Crystal  Symmetry  System  Functional  IP [eV]
orthorhombic Ba3SbAs  No. 62  (1 0 0)-oriented surface, from the bulk band edges  ML-HSE  2.7
KZr2N3  R3m  (10-10) surface, from the bulk band edges  ML-HSE  3.6
tetragonal zinc copper sulfide Zn3CuS4  No. 121  (1 0 2)-oriented surface, from the bulk band edges  ML-HSE  6.5
orthorhombic zinc manganese fluoride ZnMnF3  No. 63  (0 1 0)-oriented surface, from the bulk band edges  ML-HSE  6.3